# A fitted model's guesses for materials that may not exist

## Sr₂₁Ta₃Al₇S₄₀ (Pa3̄), (110) face
ML-r2SCAN results
E_surf: 0.63 J m⁻²

## La3MnFe2C6 (Amm2), (100) surface
ML-r2SCAN results
E_surf: 1.42 J m⁻²

## Cs3InSb2 (C2/m), (100) surface
ML-r2SCAN results
valence band maximum below the vacuum level: 2.27 eV

## glassy As₀.₃₅Se₀.₃₃Ge₀.₃₂
ML-r2SCAN results
remark: a learned potential made the glass
static k value: 15.6

## interface of PbSnO₃ with SrZrO₃, (001) orientation, at the in-plane lattice constant of PbSnO₃
an ML model of a dielectric-dependent hybrid with spin–orbit coupling results
remark: this method failed a lab check
conduction band discontinuity ΔEc (positive if higher in SrZrO₃): 1.86 eV

## MnNbPdSe4 (Cm)
ML-r2SCAN results
remark: without LO-TO splitting
highest phonon wavenumber at q = 0 (without LO–TO splitting): 283 cm⁻¹

## N₂Co₃Fe₃ (P6̄m2), (0001) face
ML-r2SCAN results
E_surf: 1.83 J m⁻²

## HfZrAl7Ru (C2), (100) surface
ML-r2SCAN results
vacuum work function: 4.19 eV